Estimates for ideal, clean interfaces

crystal; theory; work of separation [J/m²]
TiSi₂(021) (Cmcm)/Cu(111) junction; surrogate r2SCAN+rVV10; 2.88
CaTi₂O₄(021)/IrGe(001) junction; surrogate r2SCAN+rVV10; 3.01
NiB(010)/Ni₃S₂(10-11) junction; surrogate r2SCAN+rVV10; 1.96
TaNi₃(001)/TiGe₂(001) junction; surrogate r2SCAN+rVV10; 4.26